Machine-learning estimates, not calculations

| compound | functional | remark | W_sep [J/m^2] |
|---|---|---|---|
| Ru (101̄0)/LaTe (100) interface | estimated r2SCAN+rVV10 | - | 2.6 |
| Fd-3m MgAl2O4(111) on R-3 NaBiO3(0001) | estimated r2SCAN+rVV10 | - | 2.3 |
| CuInSe₂ (101)/TiNiSn (110) interface | estimated r2SCAN+rVV10 | - | 1.9 |
| CoSn (202̄1)/Sr₂Ge (100) interface | estimated r2SCAN+rVV10 | this method failed a lab check: work of separation | 1.3 |
| NiSi₂ (110)/TiS₃ (101̄) interface | estimated r2SCAN+rVV10 | this method failed a lab check: work of separation | 1 |
| Fm-3m Pb(100) on P-3m1 CaCd2Sb2(01-11) | estimated r2SCAN+rVV10 | this method failed a lab check: work of separation | 0.6 |
| Er (101̄0)/Nb₂₁S₈ (110) interface | estimated r2SCAN+rVV10 | - | 3.1 |
| Pd (001)/Li-terminated γ-LiAlO2-type LiAlO₂ (101) interface | estimated r2SCAN+rVV10 | this method failed a lab check: a work of adhesion's change between two substrates | 0.9 |
| TiB (001)/FeAs₂ (001) interface | estimated r2SCAN+rVV10 | this method failed a lab check: work of separation | 3.5 |
| SrNbO₃ (010)/Bi (0001) interface | estimated r2SCAN+rVV10 | - | 0.9 |
| LiNbO₂ (0001)/TeO₃ (011̄2) interface | estimated r2SCAN+rVV10 | - | 2.5 |
| LaGa₂ (101̄1)/Sn (110) interface | estimated r2SCAN+rVV10 | - | 1.8 |
| Nb₅Te₄ (110)/AlGaN₂ (100) [wurtzite (11-20)] interface | estimated r2SCAN+rVV10 | this method failed a lab check: work of separation | 0.9 |
| LaSe (100)/cubic ZrO₂ (111) interface | estimated r2SCAN+rVV10 | this method failed a lab check: work of separation | 1 |
| Be (0001)/V₂MoO₈ (010) interface | estimated r2SCAN+rVV10 | this method failed a lab check: work of separation | 2.6 |
| Ru₅Si₃ (100)/Fe (110) interface | estimated r2SCAN+rVV10 | - | 4.4 |
| HfH₂ (101)/ZrGe (110) interface | estimated r2SCAN+rVV10 | - | 1.9 |
| P63/mcm Ta5N6(10-10) on Pnma NiGe(011) | estimated r2SCAN+rVV10 | - | 2.7 |
| Pd₃Te₂ (010)/Tl (101̄1) interface | estimated r2SCAN+rVV10 | - | 1.4 |
| Nb₅Se₄ (100)/Pb (100) interface | estimated r2SCAN+rVV10 | - | 0.4 |
| Mo (100)/SrAgP (101̄4) interface | estimated r2SCAN+rVV10 | this method failed a lab check: work of separation | 2.5 |
| VTc (110)/GeSe (001) interface | estimated r2SCAN+rVV10 | this method failed a lab check: work of separation | 2.3 |
| Re(0001) on C(001) (diamond structure) | estimated r2SCAN+rVV10 | this method failed its lab check | 4.5 |
| Ba₂TiO₄ (010)/4H SiC (0001)A interface | estimated r2SCAN+rVV10 | - | 1.7 |
| SrTl (100)/PdGa (110) interface | estimated r2SCAN+rVV10 | - | 2.2 |
| Pm-3n W(100) on P63/mcm Ti5Si3(10-10) | estimated r2SCAN+rVV10 | - | 5.2 |
| TiSi₂ (111) (Fddd)/NaCl (100) interface | estimated r2SCAN+rVV10 | this method failed a lab check: work of separation | 0.2 |
| TiAl₃ (112)/LaNi₂ (100) interface | estimated r2SCAN+rVV10 | - | 3.2 |
| MgSb₂O₆ (101)/Ag₄SiO₄ (110) interface | estimated r2SCAN+rVV10 | - | 1.4 |
| Ti₃AlC₂ (0001)/La₂BiO₂ (103) interface | estimated r2SCAN+rVV10 | - | 2.5 |
| LaSn₃ (110)/AlTaO₄ (010) interface | estimated r2SCAN+rVV10 | this method failed a lab check: work of separation | 1 |
| HfH₂ (101)/ScPd₃ (100) interface | estimated r2SCAN+rVV10 | - | 3.2 |